CoTh2Si3 (#69)
functional: ML-r2SCAN meta-GGA
estimated band gap: 0.0 eV